Surrogate-model predictions

| Compound | Symmetry | System | Functional | Remark | Result |
|---|---|---|---|---|---|
| monoclinic zirconium dioxide | - | Mn-Ga pair (Mn_i–Ga_Zr) | ML-HSE | shallow levels aren't counted | transition level below conduction band (+3/+2) 3.69 eV |
| monoclinic gallium(III) oxide | - | N-Be pair (N_i–Be_Ga) | ML-predicted HSE | shallow levels aren't counted | transition level below conduction band (-1/-2) 0.65 eV |
| monoclinic hafnia | P21/c | Fe-Sr pair (Fe_i–Sr_Hf) | surrogate HSE | shallow levels aren't counted | transition level below conduction band (0/-1) 2.82 eV |
| rutile germania | - | Ni-Y pair (Ni_i–Y_Ge) | surrogate HSE | shallow levels aren't counted | transition level below conduction band (+2/+1) 3.7 eV |
| 4H-silicon carbide | - | Se-N pair (SeC–NC) | ML-predicted HSE | shallow levels aren't counted | transition level below conduction band (0/-1) 0.01 eV |
| alpha-quartz silicon dioxide | - | Na-Mg pair (NaSi–MgSi) | ML-estimated HSE | shallow levels aren't counted | transition level below conduction band (+1/0) 6.25 eV |
| rutile stannic oxide | - | Cr-P pair (Cr_i–P_O) | surrogate HSE | shallow levels aren't counted | transition level below conduction band (+8/+6) 2.28 eV |
| diamond cubic Si | Fd-3m | interstitial Mn next to interstitial vanadium (V, which isn't a vacancy) | ML-estimated HSE | shallow levels aren't counted | transition level below conduction band (+1/0) 0.35 eV |